Calculated results with some random noise added

When the Ba-In pair (BaHf–InHf) in monoclinic hafnium oxide is calculated with approximate HSE (remark: the host may rearrange around Ba_Hf–In_Hf(-1)), the transition level above valence band (-1/-3) is 1.96 eV.